compound & symmetry & functional & bulk modulus [GPa] \\
\hline
hexagonal HfIr$_3$Sn$_2$ intermetallic & P6mm, #183 & ML-r²SCAN & 191 \\
Zn2FeO3 & Immm & ML-r²SCAN & 183 \\